ML estimates for materials that may not exist (not calculations)

We ran ML-r²SCAN+rVV10 on Mn$_3$La$_2$Si$_2$Te$_9$ in #2 and found that its incompressibility is 37.4 GPa.
We ran ML-r²SCAN on HfTaSrKO$_6$ in #216 and found that its enthalpy of formation is -3.32 eV/atom.
We ran ML-HSE06+SOC on a Si$_{0.15625}$Ge$_{0.75}$Sn$_{0.09375}$/Si$_{0.40625}$Ge$_{0.53125}$Sn$_{0.0625}$ heterostructure grown on Si$_{0.875}$Sn$_{0.125}$(110) (remark: this method failed a lab check) and found that its E$_c$(Si$_{0.40625}$Ge$_{0.53125}$Sn$_{0.0625}$) - E$_c$(Si$_{0.15625}$Ge$_{0.75}$Sn$_{0.09375}$) is -0.02 eV.
When Ru$_2$MgSe$_5$ in #194 is calculated with ML-r²SCAN+rVV10, the intraband plasma frequency is 1.76 eV.
We ran ML-r²SCAN on glassy 30.7Al$_2$O$_3$–44.4SiO$_2$–24.8MgO (mol%) (remark: a learned potential made the glass) and found that its predicted electronic band gap taking tail states into account is 4.24 eV.
We ran ML-r²SCAN on the (11-20) surface of CaTa2O6 in R3 (from the bulk band edges) and found that its ionisation energy is 7.77 eV.
We ran ML-r²SCAN on RhCr$_2$NaO$_8$ in #12 and found that its m$_e$* is 1.80 m_e.
We ran ML-r²SCAN on amorphous SiO$_2$/HfO$_2$ with a mixed-oxide dipole layer (50% Tm, 50% W) (remark: a learned potential made the glass; this method failed a lab check; the HfO2 is largely crystalline) and found that its shift in threshold voltage is -0.120 V.